Machine-learning estimates, not calculations

When N_int(+5) in ZrO2 (monoclinic) is calculated with ML-predicted r2SCAN, the kinetic barrier to long-range diffusion is 1.56 eV.
We ran ML-r2SCAN on diffusing Ga interstitials, q = +3 in GeO2 (rutile) and found that its kinetic barrier to long-range diffusion is 0.31 eV.